Estimates, from a fitted model

Columns: ML-estimated volume per atom [Å³ per atom]; ML-estimated bulk modulus K [GPa]
Na2NiF4 | 12.0 59
Rb₂Hg₅As₄ (space group Cmcm, orthorhombic) | 28 28.9
Sm₁.₇₄Bi₀.₂₆Ir₂O₇ | 12.5 195
Ce₅Sn₇As₂ | 27 67
K₂CrFeF₇ | 14.2 63
MoH₁₄C₆I₂O₄F₂ | 12.0 11.4
PrMgAl₂ | 22 60
Cs₂ScPdF₇ (space group Imma, orthorhombic) | 18.4 37.6